Machine-learning estimates, not calculations

formula; method; remark; work of separation [J/m2]
film of Fm-3m TiC(100) on Fm-3m HfO2(110); surrogate r²SCAN+rVV10; this method failed a lab check: work of separation; 1.24
Pm-3n Mo3Ga(110) on Fm-3m NaBr(100); surrogate r²SCAN+rVV10; this method failed a lab check: work of separation; 0.98